Estimates from a network trained on simulations for materials that may not exist (not calculations).

- SrMnS$_{2}$N (P1, No. 1): ML-HSE06 estimated band gap 0.9 eV
- lithium metahafnate (C2/c, No. 15): ML-DD-RSH-CAM with spin-orbit coupling estimated band gap 7.8 eV
- Zn$_{4}$BeO$_{5}$ (P2$_{1}$, No. 4): ML-HSE06 estimated band gap 3.3 eV
- Nb$_{2}$Mn$_{3}$Ru (P6$_{3}$/mmc, No. 194): ML-HSE06 estimated band gap 0.0 eV